Surrogate-model predictions for possibly hypothetical materials

Compound; Space group; Method; Unscreened plasma energy of the conduction electrons [eV]
Mg4Pt2Ge3; C2/m; ML-r²SCAN; 4.82